Estimates, from a fitted model

For each compound: ML-estimated Debye θ [kelvin]; ML-estimated volume per atom V₀ [Å³]; ML-estimated thermal conductivity [W/(m K)]; ML-estimated formation energy [eV atom⁻¹]; ML-estimated Young's modulus [GPa]
Re3Ge6.9Ga0.1 = 426 15.47 13.5 -0.04 269
Ca3Sr4Ga4 = 213 34.1 5.8 -0.38 35.4
TbV2Ga = 308 18.05 7.0 -0.31 117
NiBi2Pt = 180 20.8 29.3 -0.21 103
LaSi2Pd = 370 19.33 21.9 -0.89 145
VSbSe = 282 20.1 2.84 -0.53 112
LaSiAu = 260 22.9 5.9 -0.86 112
Sr6Ru2PtCl2O12 = 310 16.10 1.92 -2.32 91
Ta2.97Nb0.03Si (#223) = 285 16.66 12.7 -0.34 271
Ni(BSe2)2 = 273 17.40 6.1 -0.34 83
Nb0.2Ta0.8 = 253 18.03 49.4 -0.03 168
Sr2Os2O7 = 402 12.95 3.45 -2.01 167
TaTi2Nb2C6 = 708 10.80 23.0 -0.78 492
PSBr = 165 26.5 2.26 -0.36 19.7
EuWS3 = 265 21.0 2.96 -1.43 94
EuSnAg = 215 25.7 1.94 -0.59 72